Machine-learning estimates for real and hypothetical materials (not first-principles results)

1. YPtAl3 (I4mm): ML-r2SCAN bulk modulus 108 GPa
2. CuZn3C2 (P3m1): ML-r2SCAN bulk modulus 121 GPa
3. K6U2Ge3Mo4O27 (P-1): ML-r2SCAN bulk modulus 33 GPa
4. Re3WC4 (Pm-3m): ML-r2SCAN bulk modulus 367 GPa